Approximate values: calculated results with some random noise added.

Approximate HSE | an arsenic dopant on a silicon site complexed with fluorine in an interstitial position in zincblende Si$_{0.5}$Ge$_{0.5}$ (F-43m, No. 216, an ordered alloy) (remark: As_Si–F_i(+2) can rearrange into a lower defect) | transition level ε(2+/0) measured from the VBM | 0.48 eV
For a system consisting of the zirconium–vacancy pair moving on the aluminum sublattice in AlAs (aluminum arsenide) (2- charge state), the approximate r²SCAN E$_{m}$ (3D) is about 1.33 eV.
Approximate HSE | an aluminum dopant on a lanthanum site complexed with hydrogen in an interstitial position in hexagonal lanthanum oxide | transition level ε(+/-) measured down from the CBM | about 1.60 eV
In approximate HSE, the barrier to migration along the (0 0 1) plane associated with $\mathrm{Ga_{i}}$ migration in rhombohedral yttrium oxyfluoride (1+ charge state) is about 1.7 eV.
With approximate HSE06 with spin–orbit coupling, the Φ$_{Bn}$ shift for sample 7 of silicon contacted by amorphous Ti$_{0.50}$Si$_{0.50}$ with the Si atom at site 2 of plane 2 (adjacent to 1 Ti and 4 Si) replaced by Al is about 0.30 eV.
Question: For the OsP$_{2}$(010)/SrO$_{2}$(001) heterojunction, what is the valence band lineup (OsP$_{2}$ measured from SrO$_{2}$) in approximate r²SCAN+rVV10 with HSE06 band edges? Answer: 0.09 eV.
Approximate r²SCAN puts the upper bound on the 3D migration barrier for Ru migration by the interstitial mechanism in SiC (P63mc, 4H, charge 0) at 2.87 eV.
Method: approximate r²SCAN+rVV10 with HSE06 band edges; property: conduction band lineup (MoTeS measured from GaS); structure: MoTeS on GaS; value: -0.84 eV.
Our approximate r²SCAN estimate of the substitutional impurity energy in the first atomic plane of silicon, referenced to the principal interfacial site for a substitutional Ga impurity (Ge or Si site) at the Ge-on-Si(111) interface (1.95×10¹⁴ per cm²) is 0.25 eV.
According to approximate HSE, the complex binding energy ($\mathrm{Se_{S}}^{0}$ + $\mathrm{H_{i}}^{0}$ → ($\mathrm{Se_{S}}$-$\mathrm{H_{i}}$)$^{0}$, isolated defects minus complex) for a selenium dopant on a sulfur site complexed with hydrogen in an interstitial position in 2H-molybdenum disulfide (P6$_{3}$/mmc, No. 194) equals about -0.13 eV.
Modelling $\mathrm{Li_{i}}$ migration in ordered zincblende Si$_{0.5}$Ge$_{0.5}$ (1+ charge state) with approximate HSE, one finds that the E$_{m}$ (3D) is 0.6 eV.
When an yttrium dopant on an aluminum site complexed with a vacancy on the nitrogen sublattice in AlN (aluminum nitride) is treated with approximate HSE, the complex binding energy (neutral defects, isolated defects minus complex) is 1.1 eV.
If you need the complex binding energy ($\mathrm{B_{C}}^{-}$ + $\mathrm{Be_{C}}^{+}$ → ($\mathrm{B_{C}}$-$\mathrm{Be_{C}}$)$^{0}$, isolated defects minus complex) for boron at a substitutional site complexed with beryllium at a substitutional site in diamond (carbon), approximate HSE gives about 2.1 eV.
If you need the valence band lineup (PtS$_{2}$ measured from GeBi$_{2}$Te$_{4}$) for monolayer GeBi$_{2}$Te$_{4}$ stacked on monolayer PtS$_{2}$ (remark: this method failed a lab check: barrier for holes), approximate r²SCAN+rVV10 with HSE06 band edges gives -1.36 eV.
Note on As on N's site next to As on N's site in wurtzite GaN (P63mc): complex binding energy (neutral defects, isolated defects minus complex) with approximate HSE is about -0.11 eV.
Approximate HSE06 with spin–orbit coupling predicts the Φ$_{Bn}$ shift for the Al-doped a-Ti$_{0.50}$Si$_{0.50}$/Si contact (sample 1, dopant on Si site 5 in the film, coordination 5 Ti + 3 Si) to be -0.10 eV.
Here the complex binding energy (neutral defects, isolated defects minus complex) for a germanium dopant on an yttrium site complexed with a vacancy on the oxygen sublattice in cubic yttrium oxide (Ia-3, No. 206) is given by approximate HSE as about 2.31 eV.
